Estimates, from a fitted model

Columns: ML-estimated forbidden gap [electronvolts]; ML-estimated atomic volume Ω [Å³ per atom]; ML-estimated isotropic shear modulus [GPa]; ML-estimated coefficient of linear thermal expansion [10⁻⁶/K]; ML-estimated melting point [K]
Cs2VAgI6 = 1.41 40 6.8 29.3 764
Cr3HgAs5Ge = 0.33 18.7 43.4 10.4 1181
Cs2Zn6S7 = 3.66 24 20.7 16.8 1421
LaSn6BrO7 = 2.16 19.8 23.1 14.5 1243
Te0.06Sn0.94Cl2 = 3.41 27 9.2 26.7 523
PrTmS3 = 2.24 23 37.1 11.5 1892
LiNb3S2O12 = 3.43 13.4 34.6 12.7 1129
Br3MnTl = 3.52 30 9.5 25.3 739
In0.54Ga0.46As = 0.75 25 34.8 6.0 1211
Al2SiO4.85I0.15 = 8.07 10.5 98 7.4 1912
Zn0.13Cd0.87S = 2.53 24 18.8 4.3 1584
Na0.9InCu0.1O2 = 3.02 12.4 50 15.4 1647
BaZn5Sb4 = 0.07 26 20.0 18.4 1104
EuBSe3 = 1.33 23 18.4 14.0 1146
Lu1.2Sc0.8SO2 = 4.22 14.8 70 8.9 2260
Pb1.9Mn0.1AlI7 = 2.43 42 5.9 25.9 606
RbTb2CuTe4 = 1.11 32 19.5 17.0 1411
Ag2Se(I2O7)2 (space group C2/c) = 3.30 15.1 13.6 24.4 609
Ir2CuTe4P = 0.46 24 26.2 9.0 1107
WO0.26F2.74 = 1.95 13.0 27.0 14.2 1071
PbMo0.83W0.17O4 = 3.46 15.0 23.1 16.3 1269
Zn1.7Be0.3SeO = 2.58 16.3 37.9 8.1 1600
Ca1.92Ba0.08SnS4 = 2.40 26 18.5 11.1 1425
CeO2N0.0032H0.001 = 3.28 13.2 83 11.6 2909